Estimates, from a fitted model

For each compound: ML-estimated lattice thermal conductivity [W/(m K)]; ML-estimated compression modulus [GPa]; ML-estimated Young's modulus E [gigapascals]; ML-estimated mean atomic volume [Å³]
RuGe0.1Sb2Te0.9, 1.33, 78, 102, 23.9
Rb2BaS2, 1.40, 24.1, 30.1, 35.9
Ce2Ni7Sb4, 2.75, 114, 138, 17.34
Cu0.01Bi2Te2S0.3Se0.7, 0.75, 39.1, 47.9, 31.7
Nb0.85Ni0.04Co0.96Sb, 3.84, 150, 185, 17.53
CeCuAs2, 3.68, 86, 110, 20.0
LuSiPt3, 2.98, 178, 196, 16.51
In2TeI, 0.84, 24.1, 28.5, 34.1
KPSn (P63mc), 3.34, 33.5, 47.1, 29.3
Yb0.893Ba0.047Fe4Sb12.07, 1.24, 90, 128, 22.2
Rb2ReS3, 1.06, 18.9, 23.4, 29.6
Ba5In2Sb6, 0.72, 33.2, 47.6, 36.9
PdSb3, 2.33, 83, 88, 24.7
Fe2.27Ni0.73P, 4.96, 172, 185, 11.46
CaCr2S8Sr3Tl2, 1.41, 52, 71, 23.4
TaNiP, 8.9, 225, 271, 12.91
ZrPCo, 15.9, 188, 291, 13.98
TmPdSn (F-43m), 3.57, 103, 124, 21.2
Cd2GaAgTe4, 1.64, 40.2, 42.5, 31.4
FeGa2.85In0.15, 2.47, 97, 168, 16.24
La3HfAl0.25Sb4.75, 1.57, 69, 92, 28.2
LuNi0.86Co0.14Sb, 3.73, 105, 150, 20.1
EuAgGe, 1.89, 62, 79, 22.7
InCd2AgSe4, 1.46, 47.6, 40.4, 27.7
Ta0.81CoTe0.95S0.05 (F-43m), 3.41, 102, 116, 18.42
Co3Sn3Bi6Br10, 0.61, 23.4, 29.3, 30.0
GeSb2Zn, 7.3, 57, 72, 28.1
Ca3.82La0.18Sb3, 1.03, 44.5, 56, 30.4
NbGaRu2, 6.4, 260, 329, 14.44
FeZrBi, 5.7, 102, 132, 19.91
Ni2.91Ir0.09C, 3.71, 218, 187, 9.77
Pt2SiS6, 23.1, 53, 77, 19.15